# A fitted model's guesses (not first-principles results)

K₂PdH₄(101) surface (P4₂/mnm) by ML-DFT-r2SCAN → estimated electronic band gap of the surface 3.21 eV